Machine-learning estimates, not calculations

Be on Hf's site next to C on O's site in monoclinic HfO2 was studied in ML-HSE06, where its binding energy for E_F pinned at the conduction band's bottom equals -0.96 eV.
A complex of Re in place of one Al atom and Sn on the Al site in alpha-Al2O3 (R-3c) was studied in estimated HSE06, where its charge-neutral pair binding energy equals 0.72 eV.
The Zr_Mg substitutional defect as a nearest neighbour of N occupying one O site in MgO (Fm-3m) was studied in surrogate HSE06, where its binding energy with pair and constituents neutral equals 4.25 eV.
A complex of palladium substituting for silicon and an extra, interstitial oxygen atom in diamond cubic Si (Fd-3m) was studied in ML-HSE06, where its energy lowering upon pairing, Pd_Si(+1) + O_i(0) → Pd_Si–O_i(+1) equals 0.36 eV.
Phosphorus on the arsenic site next to a potassium atom at an interstitial site in ZB GaAs was studied in estimated HSE06, where its charge-conserving binding energy for P_As(0) + K_i(+1) → P_As–K_i(+1) equals -0.01 eV.